Surrogate-model predictions

estimated HSE06 gives the Be_i defect paired with Be at an interstitial site at nearest-neighbour distance in polar orthorhombic HfO2 (remark: shallow levels aren't counted) a -2/-4 thermodynamic level (from VBM) of 5.72 eV.
ML-estimated HSE06 predicts that a phosphorus atom occupying an aluminum site paired with silicon substituting for aluminum in α-Al2O3 in R-3c (remark: shallow levels aren't counted) has a transition level for +1/-1 relative to the VBM of 5.68 eV.
surrogate HSE06 predicts that Al on the Si site next to substitutional Re on the Si sublattice in α-quartz SiO2 in P3221 (remark: shallow levels aren't counted) has a E(-1/-2) − E_VBM of 7.26 eV.